compound; space group; method; estimated absorption onset relative to the band gap [eV]
SrCa2Te3; P-3m1; ML-r2SCAN+rVV10 shifted to the HSE06 gap; 1.026
CrZrTeO₆; P321; ML-r2SCAN shifted to the HSE06 gap; 0.215
Rb2Ca8B3P3O18; P-1; ML-r2SCAN shifted to the HSE06 gap; 0.316
Al₂In₄Hg₃Se₈O₄; I4̄; ML-r2SCAN+rVV10 shifted to the HSE06 gap; 0.101